Values estimated by a neural network for real and hypothetical materials:

| Compound | Symmetry | Case | Method | Remark | Result |
|---|---|---|---|---|---|
| NiP3/Ga2AsSb(001) | - | - | ML-r2SCAN with HSE06 band edges | this method failed a lab check | Schottky barrier to the conduction band 0.1 eV |
| IrMn2Ti3 | P4/mmm | - | ML-r2SCAN | - | ΔE_f -0.5 eV/atom |
| AgBa2O6Sb | I4/m | temp. 300 K | ML-r2SCAN | - | isotopically pure lattice thermal conductivity 2.3 W/mK |
| junction between β-Al0.75In0.5Ga0.75O3 and β-Al0.75Ga1.25O3 on a (−201) β-Al0.5Ga1.5O3 substrate | - | - | an ML model of a dielectric-dependent hybrid+SOC | this method failed a lab check | conduction band offset of β-Al0.75Ga1.25O3 with respect to β-Al0.75In0.5Ga0.75O3 0.5 eV |
| Ta2Rh6B | Fm-3m | - | ML-r2SCAN | - | ΔE_f -0.6 eV/atom |
| AlCrO6W | P-31c | - | ML-HSE06 | - | electronic contribution to the dielectric constant 5.0 |
| AgLa5Se8 | I-4 | - | ML-HSE06 | - | predicted E_g 2.2 eV |
| a-Si3As7 | - | - | ML-r2SCAN+D3 | a learned potential made the glass | formation energy per atom -0.2 eV/atom |
| BaNiS2 | Cmcm | S vacancy (V_S) | ML-DD-RSH-CAM | further charges may be stable | trap level E_t − E_v (0/1-) 1.8 eV |
| Co(0001)–SnO2(110) interface | - | - | ML-r2SCAN+rVV10 | this method failed a lab check | ideal work of separation (W_sep) 1.9 J/m2 |
| H5NRa4 | P-3m1 | - | ML-r2SCAN+rVV10 | - | shear modulus 16 GPa |
| Hf2Pb | P63/mmc | - | ML-r2SCAN | - | predicted E_g 0.0 eV |
| Heusler Co2MnSn(110) on a cubic BeS(100) substrate | - | - | ML-r2SCAN+rVV10 with HSE06 band edges | this method failed a lab check | Schottky barrier to the conduction band 1.9 eV |
| CaK2O2(101) slab | I4/mmm | from the bulk band edges | ML-HSE06 | - | IP 3.1 eV |
| Al2F8Zn | Immm | - | ML-r2SCAN | without LO-TO splitting | top zone-centre optical mode 724 cm⁻¹ |
| Ag2CdGeTe4 | I-42m | Ag on Cd's site, in the growth that favours it most | ML-r2SCAN+rVV10 with HSE06 band edges | further charges may be stable | defect formation energy at mid-gap 0.1 eV |
| amorphous Ba74Al26 oxide | - | - | ML-r2SCAN with HSE06's shift | a learned potential made the glass; this method failed a lab check | predicted Tauc optical gap 4.1 eV |
| LaLuSb2Se6 | P21/c | - | ML-r2SCAN | - | shear modulus 20 GPa |
| Pd2PtSi | Fmmm | platinum–palladium anti-site defect pair, charge: 0 | ML-r2SCAN | - | formation energy of a close antisite pair 0.4 eV |
| Ce(001)–ε-TaN-type TaN(11−20) interface | - | - | ML-r2SCAN+rVV10 | this method failed a lab check | ideal work of separation (W_sep) 3.0 J/m2 |
| amorphous La0.8B0.2O1.5 on GaN | - | - | ML-r2SCAN with hybrid band edges | a learned potential made the glass; this method failed a lab check | conduction-band offset ΔE_c (La0.8B0.2O1.5 minus GaN) 2.0 eV |
| tetragonal Nb5Ge3(110) covered by rhombohedral IrF3(10-14) | - | - | ML-r2SCAN+rVV10 | this method failed a lab check | separation work 4.4 J/m2 |
| Al3GeO9Ta | P1 | O interstitial (O_i), defect formation energy minimized over growth conditions | ML-r2SCAN with HSE06 band edges | further charges may be stable | defect formation energy at mid-gap 4.0 eV |
| amorphous ZrO2/crystalline HfZrN2 interface, with 4.5 interfacial O atoms per nm² | - | - | ML-r2SCAN | a learned potential made the glass; this method failed a lab check | Φ_m,eff 3.8 eV |